ML-r2SCAN+rVV10 gives the monoclinic W2Re3Br2N8H5(010) surface (Cm, no. 8) a specific surface energy of 2.1 J m-2.

ML-r2SCAN meta-GGA gives the (001) surface of HfAlN2 (I41/amd) a specific surface energy of 1.3 J m-2.

ML-r2SCAN meta-GGA gives the orthorhombic Li4PtTe(312) surface (Pnma, no. 62) a specific surface energy of 0.5 J m-2.

ML-r2SCAN meta-GGA predicts that the monoclinic Al4CrFe2Ge5(100) surface (C2/m, no. 12) has a specific surface energy of 1.1 J m-2.